Estimated by a model fitted to DFT

When the S_O-Be_i complex in monoclinic HfO2 [P21/c] is calculated with surrogate HSE06, the binding energy with pair and constituents neutral is 0.45 eV.